ML estimates for known or invented materials.

We ran ML-r2SCAN meta-GGA on Al5TaZn6 (Immm) and found that its plasma frequency ω_p is 4.56 eV. When LaZrBi intermetallic (I4/mmm) is calculated with ML-r2SCAN+rVV10, the plasma frequency ω_p is 3.00 eV. We ran ML-r2SCAN meta-GGA on Y2Rh2Cu intermetallic (C2/c) and found that its plasma frequency ω_p is 3.00 eV. We ran ML-r2SCAN meta-GGA on BaRhZnGa2 intermetallic (P4/mmm) and found that its plasma frequency ω_p is 3.02 eV. When LuPtSb2 (lutetium platinum antimonide) (P4/nmm) is calculated with ML-r2SCAN meta-GGA, the plasma frequency ω_p is 4.79 eV. We ran ML-r2SCAN meta-GGA on Hf12Ni2Pd3Au intermetallic (R3m) and found that its plasma frequency ω_p is 1.84 eV. When Ho5Na3 intermetallic (P63/mcm) is calculated with an ML model of the bands' velocities (r2SCAN, with PBEsol's spin-orbit correction), the intraband plasma energy at the r2SCAN level is 1.78 eV. When LaMgPd2Si2 (lanthanum magnesium palladium silicide) (P-3m1) is calculated with ML-r2SCAN meta-GGA, the plasma frequency ω_p is 5.02 eV.